Machine-learning estimates for real and hypothetical materials (not calculations).

Calculations on La2AgSe (Cmcm) with ML-DFT (r2SCAN) yield a mean interband ε″ (800–2500 nm) of 30.0.
With ML-DFT (r2SCAN), we obtain for NbO-type ReN a mean interband ε″ (800–2500 nm) of 22.9.
With ML-DFT (r2SCAN), we obtain for SrCoGa (C2/m) a mean interband ε″ (800–2500 nm) of 24.7.
Calculations on La2Ir4AlP3 (P-4m2) with ML-DFT (r2SCAN) yield a mean interband ε″ (800–2500 nm) of 23.2.
With ML-DFT (r2SCAN), we obtain for Sr2CaAg3Pt6 (C2) a mean interband ε″ (800–2500 nm) of 30.5.
Calculations on CaRhAuZn (P-62m) with ML-DFT (r2SCAN) yield a mean interband ε″ (800–2500 nm) of 31.4.
Calculations on Au2SbSe (Cm) with ML-DFT (r2SCAN) yield a mean interband ε″ (800–2500 nm) of 14.5.
With ML-DFT (r2SCAN), we obtain for LaZrTaNbPd6 (P4/mmm) a mean interband ε″ (800–2500 nm) of 34.7.
With ML-DFT (r2SCAN), we obtain for KPt4CdB2 (I-42m) a mean interband ε″ (800–2500 nm) of 19.3.
Calculations on ordered Sr0.25Ca0.75IrSe3 (R3m) with ML-DFT (r2SCAN) yield a mean interband ε″ (800–2500 nm) of 8.9.
With ML-DFT (r2SCAN), we obtain for RbMo8 (Fddd) a mean interband ε″ (800–2500 nm) of 43.8.
With ML-DFT (r2SCAN), we obtain for LaMn3Be2 (P6/mmm) a mean interband ε″ (800–2500 nm) of 38.7.
With ML-DFT (r2SCAN), we obtain for Ir2Si (P63/mmc) a mean interband ε″ (800–2500 nm) of 29.3.
With ML-DFT (r2SCAN), we obtain for ScMn3Ge2 (P63/mmc) a mean interband ε″ (800–2500 nm) of 28.0.
With ML-DFT (r2SCAN), we obtain for Ta6CoRh (I4/mmm) a mean interband ε″ (800–2500 nm) of 55.6.
Calculations on CuSi (P213) with ML-DFT (r2SCAN) yield a mean interband ε″ (800–2500 nm) of 58.8.
With ML-DFT (r2SCAN), we obtain for Pd4GeP10 (R3m) a mean interband ε″ (800–2500 nm) of 12.1.
With ML-DFT (r2SCAN), we obtain for YSc3Zn8 (P3m1) a mean interband ε″ (800–2500 nm) of 43.8.
With ML-DFT (r2SCAN), we obtain for Zr3Cu3AgAu (Pm-3m) a mean interband ε″ (800–2500 nm) of 36.2.
Calculations on Ti5FeSi2 (Pbam) with ML-DFT (r2SCAN) yield a mean interband ε″ (800–2500 nm) of 41.6.
Calculations on ScCrPt4 (F-43m) with ML-DFT (r2SCAN) yield a mean interband ε″ (800–2500 nm) of 50.6.
With ML-DFT (r2SCAN), we obtain for Sr2LaAl9 (R-3m) a mean interband ε″ (800–2500 nm) of 60.1.
Calculations on NiIrCuGe (F-43m) with ML-DFT (r2SCAN) yield a mean interband ε″ (800–2500 nm) of 27.9.
With ML-DFT (r2SCAN), we obtain for Zr2Co3Ir2 (C2/m) a mean interband ε″ (800–2500 nm) of 45.8.